Output of a DFT surrogate for possibly hypothetical materials (not calculations)

BPo2Sn (#166) by ML-r²SCAN+rVV10 -> formation energy 0.20 eV per atom
RbLa9Sn2O18 (P-3) by ML-hybrid DFT (HSE06) -> formation energy -3.07 eV per atom